These calculated values have been blurred a little, so none is exact

At the approximate r²SCAN level, migration of the germanium interstitial in aluminum arsenide (neutral charge state) shows a migration barrier in all three dimensions of 0.38 eV.
According to approximate r²SCAN, migration of the potassium interstitial in β-gallium oxide (1+ charge state) has a migration barrier height along [0 1 0] of 0.28 eV.
According to approximate r²SCAN, nickel-vacancy-assisted migration of nickel-site chromium in orthorhombic nickel monosilicide has a migration barrier height along [0 1 0] of 2.59 eV.
According to approximate r²SCAN, In migration by the interstitial mechanism in GaP [F-43m] (zinc-blende, charge +1) has a migration barrier in all three dimensions of 1.2 eV.
At the approximate HSE level, migration of the helium interstitial in zincblende boron arsenide (neutral charge state) shows a migration barrier in all three dimensions of 1.64 eV.
At the approximate r²SCAN level, migration of the phosphorus interstitial in rhombohedral lithium tantalate (3+ charge state) shows a 2D migration barrier in the (0 0 1) plane of 3.29 eV.
At the approximate r²SCAN level, migration of the tungsten interstitial in zinc selenide (3+ charge state, unpaired electrons: 3) shows a migration barrier in all three dimensions of 1.69 eV.
According to approximate r²SCAN, migration of the gallium interstitial in rutile germanium dioxide (3+ charge state) has a migration barrier height along [0 0 1] of 0.43 eV.
At the approximate r²SCAN level, Mn migration by the interstitial mechanism in BN [F-43m] (zinc-blende, charge 0, unpaired electrons: 1) (remark: If the spin changes on the way, to 3 unpaired electrons, the barrier in r2SCAN could be as low as 1.60 eV; If the spin changes on the way, to 3 unpaired electrons, the barrier in HSE06 could be as low as 1.38 eV) shows a migration barrier in all three dimensions of 1.78 eV.
According to approximate HSE, Ge migration by the interstitial mechanism in Al2O3 [C2/m] (θ-phase, charge 0) has a migration barrier height along [0 1 0] of 0.56 eV.
According to approximate HSE, migration of the molybdenum interstitial in zircon-type ZrSiO4 (6+ charge state) has a migration barrier height along [0 0 1] of 1.23 eV.
At the approximate r²SCAN level, Sn migration by the vacancy mechanism in SiC [P63mc] (4H, on Si's site, paired with a vacancy of Si, charge -2, unpaired electrons: 2) shows a 2D migration barrier in the (0 0 1) plane of 3.13 eV.